# Values estimated by a neural network for possibly hypothetical materials (not simulated directly)

Compound, Symmetry, Case, Functional, Remark, Result
Ba₂Ti₂Nb₂Si₁₁Ge(001) surface, "Cmcm, no. 63", -, ML-r2SCAN+rVV10, -, γ_surf 0.85 J m-2
LiMgGaAt₆, "C2, no. 5", -, ML-r2SCAN+rVV10, -, effective mass of a hole (m*h) 1.14 m_e
Cs₂SiGe₃O₉, "P6₃/m, no. 176", -, ML-HSE06, -, ε∞ 2.92
Mg₃Al₄O₉ (magnesium aluminum oxide), "Cm, no. 8", -, ML-HSE06, -, predicted energy band gap 5.89 eV
GaAs0.375Sb0.625/In0.125Al0.625Ga0.25As0.625Sb0.375 on InP(001), -, -, ML-HSE06 + spin-orbit coupling, this method failed a lab check, VBO (GaAs₀.₃₇₅Sb₀.₆₂₅ relative to In₀.₁₂₅Al₀.₆₂₅Ga₀.₂₅As₀.₆₂₅Sb₀.₃₇₅) 0.47 eV
Rb₅CBr₄(101) surface, "P-1, no. 2", -, ML-r2SCAN, -, ionization potential (IP) 3.99 eV
MgHfAgIn, P4mm, (102) surface, ML-RPBE, -, RPBE-calculated nitrogen adsorption energy ΔE_N* -1.78 eV
Hg₅SbI₃Br₄, "Pm, no. 6", -, ML-HSE06, -, predicted energy band gap 1.97 eV